# ML estimates for possibly hypothetical materials (not simulated directly)

## Ag2GeSe2O (space group Cmc21)
ML-r²SCAN+rVV10 and r²SCAN results
combined IR intensity of all vibrational modes: 2109 km/mol

## CuLi2Mo2O8 (space group P-1)
ML-r²SCAN and HSE06 results
combined IR intensity of all vibrational modes: 11738 km/mol

## AlCoFe2Mn3O9 (space group Pbam)
ML-r²SCAN+U and HSE06 results
combined IR intensity of all vibrational modes: 12343 km/mol

## K3Ni2F7 (space group I4/mmm)
ML-r²SCAN+U and HSE06 results
combined IR intensity of all vibrational modes: 2165 km/mol

## Se3Zr (space group Cmcm)
ML-r²SCAN+rVV10 and r²SCAN results
combined IR intensity of all vibrational modes: 780 km/mol

## Ba3AlTe4H (space group Pnma)
ML-r²SCAN+rVV10 and r²SCAN results
combined IR intensity of all vibrational modes: 3033 km/mol

## Cl8FeMn3 (space group C2/m)
ML-r²SCAN+U+rVV10 and HSE06 results
combined IR intensity of all vibrational modes: 1887 km/mol

## BaIrO5Sr (space group C2/c)
ML-r²SCAN and HSE06 results
combined IR intensity of all vibrational modes: 8682 km/mol

## SrNd2BeO5 (space group Cmme)
ML-r2SCAN meta-GGA results
combined IR intensity of all vibrational modes: 7719 km/mol

## F6MgPdSr (space group Aea2)
ML-r2SCAN meta-GGA results
combined IR intensity of all vibrational modes: 2129 km/mol

## F6PuSr (space group P-1)
ML-r²SCAN and HSE06 results
combined IR intensity of all vibrational modes: 2078 km/mol

## PbAl4O8 (space group R-3m)
ML-r²SCAN+U and HSE06 results
combined IR intensity of all vibrational modes: 10528 km/mol

## BiLi7Se2 (space group I4/mmm)
ML-r²SCAN+rVV10 and r²SCAN results
combined IR intensity of all vibrational modes: 3175 km/mol

## FeGeH2Se4 (space group I-42m)
ML-r²SCAN and PBEsol+U results
combined IR intensity of all vibrational modes: 2260 km/mol

## Ag3Fe3Ge2S12Sn (space group I4_1/amd)
ML-r2SCAN meta-GGA results
combined IR intensity of all vibrational modes: 5448 km/mol

## NiO6PtSc2 (space group P2_1/c)
ML-r²SCAN+U and HSE06 results
combined IR intensity of all vibrational modes: 7673 km/mol